{"formula": "Cd2Ge", "sg": "Fm-3m", "case": "(111) surface, from the bulk band edges", "xc": "ML-r²SCAN", "ionization potential [eV]": 4.20}
{"formula": "FeCrO3", "sg": "Pnma", "case": "(121) surface, from the bulk band edges", "xc": "ML-HSE06", "ionization potential [eV]": 7.31}